ML estimates (not first-principles results).

ML-r2SCAN+rVV10 with HSE06 band edges run on LaN (100)/Al5C3N (0001) finished: hole barrier from the film into the substrate = 0.14 eV
ML-r2SCAN+rVV10 with HSE06 band edges run on Ca3Ti2O7 (110)/CuGaS2 (110) finished: hole barrier from the film into the substrate = -2.64 eV
ML-r2SCAN+rVV10 with HSE06 band edges run on ZnO (11-20)/MgF2 (110) finished: hole barrier from the film into the substrate = 3.35 eV
ML-r2SCAN+rVV10 with HSE06 band edges run on P-1 HfZrO4(001) [baddeleyite (001)] on Fm-3m NaF(100) finished: hole barrier from the film into the substrate = 2.58 eV
ML-r2SCAN+rVV10 with HSE06 band edges run on P63/mmc BaAgSb(0001) on R-3m RbHoO2(10-14) (remark: 4f levels left out) finished: hole barrier from the film into the substrate = 3.88 eV
ML-r2SCAN+rVV10 with HSE06 band edges run on Fd-3m C(111) on Pnma YF3(010) finished: hole barrier from the film into the substrate = 3.83 eV
ML-r2SCAN+rVV10 with HSE06 band edges run on c-BN (110)/Ba3Nb2O8 (01-12) finished: hole barrier from the film into the substrate = 1.00 eV
ML-r2SCAN+rVV10 with HSE06 band edges run on AgTaF6 (001)/Zn2SnO4 (001) [spinel (100)] finished: hole barrier from the film into the substrate = -1.20 eV
ML-r2SCAN+rVV10 with HSE06 band edges run on RuSi (100)/ZnWO4 (010) finished: hole barrier from the film into the substrate = 3.46 eV
ML-r2SCAN+rVV10 with HSE06 band edges run on SrTiO3 (100)/YCuO2 (11-20) finished: hole barrier from the film into the substrate = -1.23 eV
ML-r2SCAN+rVV10 with HSE06 band edges run on SiSe2 (010)/LiC (101), lattice match 2 finished: hole barrier from the film into the substrate = 0.01 eV
ML-r2SCAN+rVV10 with HSE06 band edges run on BaTe (100)/SrTiO3 (100) finished: hole barrier from the film into the substrate = 2.58 eV